Output of a DFT surrogate:

[ML-r2SCAN] amorphous Ge32Ba26Si25C17 oxide (remark: a learned potential made the glass): static dielectric constant = 8.2
[ML-r2SCAN] Sn2Al2Ba3 (Immm): plasma frequency = 1.95 eV
[ML-r2SCAN+rVV10] Ca3Sb8Se6O4 (Pbam), Ca_Sb–Sb_Ca double antisite, charge: 0: energy to exchange two nearby atoms = 1.68 eV
[ML-r2SCAN] CuCo3La2As4(001) (P-4m2): surface energy = 1.26 J/m2
[ML-r2SCAN] PdNiZr2Y4 (Cmcm): estimated band gap = 0.00 eV
[ML-r2SCAN+rVV10] monolayer HfS2 on a NiSi2(111) electrode: unrelaxed work of separation = 0.51 J/m²
[ML-r2SCAN] AlGdB4 (Cmmm): phonon-limited resistivity at 300 K = 15.1 μΩ cm
[ML-r2SCAN with HSE06 band edges] SnZn2SiP4 (I-4), Mg_Sn (remark: further charges may be stable): transition level above valence band (+1/0) = 0.12 eV
[ML-HSE06] MoO3 (Pnma): electronic permittivity = 4.74
[ML-r2SCAN+U, with HSE06's ε∞] FeMn2LuSr2O9 (P-3c1): static permittivity = 33.0
[ML-r2SCAN+rVV10 with HSE06 band edges] cubic PbSe(110)/orthorhombic GeS(001), lattice match 3: valence offset (film less substrate) = 0.20 eV
[ML-r2SCAN with HSE06 band edges] V3Si on a β-Ga2O3(100) substrate (remark: this method failed a lab check): electron barrier = 0.22 eV